Estimated by a model fitted to DFT

* cubic VN(100)/tetragonal SrTiN2(001): ML-predicted r2SCAN+rVV10 (remark: this method failed a lab check: work of separation) ideal work of separation (W_sep) 0.9 J/m2
* P63/mmc Nb2GaC(0001) on Fm-3m CeO2(110): ML-predicted r2SCAN+rVV10 (remark: this method failed a lab check: work of separation) ideal work of separation (W_sep) 2.9 J/m2
* fcc Pt(110)/rhombohedral Ba3As2O8(0001): ML-predicted r2SCAN+rVV10 (remark: this method failed a lab check: work of separation) ideal work of separation (W_sep) 0.7 J/m2
* C49 ZrSi2(021)/tetragonal PtS(101): ML-predicted r2SCAN+rVV10 (remark: this method failed a lab check: work of separation) ideal work of separation (W_sep) 2.1 J/m2